These calculated values have been blurred a little, so none is exact

Task: estimate the approximate HSE06 result for an extra, interstitial oxygen atom next to an oxygen atom at an interstitial site in HfO2 (Pca21).
Answer: +2/0 thermodynamic level (from VBM) 0.86 eV